Compound; Symmetry; Theory; Electron band mass [m₀]
magnesium fluoride; Pbcn; ML-r²SCAN; 0.52
KNiTeO6; P312; ML-r²SCAN+U; 7.0
Na4CdO3; C2; ML-r²SCAN+rVV10; 0.37
Rb2Y2ZrS6; C2/m; ML-r²SCAN+rVV10; 0.79
CsAg2AlV2O8; P-3; ML-r²SCAN+U; 5.8
C14H10ClHf3O4; P-1; ML-r²SCAN+rVV10; 7.1
Lu2Mn3TeS5; Cm; ML-r²SCAN+rVV10; 1.22
Rb7Na16LaTlSb7Br48; I-4; ML-r²SCAN+rVV10; 4.2
ordered Cs2ZnSn0.5Ge0.5; Ibam; ML-r²SCAN; 0.69
Cs2RbUCl6; Pmmn; ML-r²SCAN+U+rVV10; 1.68
Ba3Hf2O7; I4/mmm; ML-HSE06 with spin-orbit coupling where it matters, over all directions; 0.61
KNaYAlZn2N4; P1; ML-r²SCAN; 0.32
ordered Cd0.25Zn0.75Te; P-43m; ML-r²SCAN; 0.114
Cs2YScTe4; P21/c; ML-r²SCAN+rVV10; 0.83
Sr(HCO3)2·H2O; P-1; ML-r²SCAN; 4.0
Ba8P3NCl4; R-3m; ML-r²SCAN+rVV10; 0.55